Estimates from a network trained on simulations for known or invented materials

[ML-HSEsol] SrMg23Zn6Se30 in P1: formation energy from the elements = -1.31 eV atom⁻¹
[ML-HSE06 + spin-orbit coupling] interface of CdS with Hg0.25Cd0.75S0.4375Se0.5625, pseudomorphic on InP(110) (remark: this method failed a lab check): CBM of Hg0.25Cd0.75S0.4375Se0.5625 relative to CdS = -0.36 eV
[ML-r2SCAN+rVV10] Sr2TiO4 (001) (I4/mmm) covered by ZrIr3 (100) (Pm-3m) (remark: this method failed a lab check): work of separation = 1.80 J m⁻²
[ML-HSE06 + spin-orbit coupling] interface of Zn0.5625Cd0.4375Se with MgS0.75Te0.25, pseudomorphic on InAs0.5625P0.4375(001) (remark: this method failed a lab check): CBM of MgS0.75Te0.25 relative to Zn0.5625Cd0.4375Se = 1.06 eV
[ML-r2SCAN+rVV10] Ba2ZnBi2 (010) (Ibam) covered by AlGaN2 (010) (Pmc21) [wurtzite (10-10)] (remark: this method failed a lab check): work of separation = 1.02 J m⁻²
[ML-r2SCAN meta-GGA] tetragonal O4RhTa in I41md, No. 109, (100) surface: ionization energy = 6.29 eV
[ML-PBEsol+U] rhombohedral CrFeO3 in R3c, No. 161: static dielectric constant ε0 = 18.8
[ML-r2SCAN meta-GGA] trigonal Ag7AlAu3 in P3m1, No. 156: estimated band-gap energy = 0.00 eV
[ML-r2SCAN meta-GGA] hexagonal Ag6AuPd in P-6m2, No. 187: estimated band-gap energy = 0.00 eV
[ML-r2SCAN+D3] amorphous Ge36Te9Se55 (remark: a learned potential made the glass): per-atom formation energy = -0.14 eV atom⁻¹
[ML-r2SCAN meta-GGA] orthorhombic AlGaO4Sr in Imma, No. 74, temperature: 300: direction-averaged phonon thermal conductivity of the isotopically pure crystal at 300 K from the Boltzmann transport equation with r2SCAN = 4.1 W/mK
[ML-r2SCAN+rVV10] ZrGeO4 (112) (I41/a) covered by SiGe (110) (F-43m) (remark: this method failed a lab check): work of separation = 1.96 J m⁻²
[ML-r2SCAN+rVV10] hexagonal Au4Cs6Re in P63mc, No. 186: estimated band-gap energy = 0.00 eV
[ML-r2SCAN+rVV10] amorphous Si81Al10Ba9 oxynitride with 16% N (remark: a learned potential made the glass): mass density ρm = 2.80 g/cm3
[ML-r2SCAN meta-GGA] amorphous As54Sb22P24 (remark: a learned potential made the glass): ε(0) = 24.8
[ML-r2SCAN meta-GGA] ZrFe3B2 in P6/mmm, (30-31) surface: surface energy γ = 2.66 J m⁻²